A fitted model's guesses for materials that may not exist:

When monoclinic CoMo$_{5}$As$_{2}$S$_{8}$ (No. 14) is calculated with ML-r2SCAN, the DOS spin polarization at E$_{F}$ is 10 %.
We ran ML-r2SCAN on Sr2CuRuO6 (P4/mbm) and found that its DOS spin polarization at E$_{F}$ is 68 %.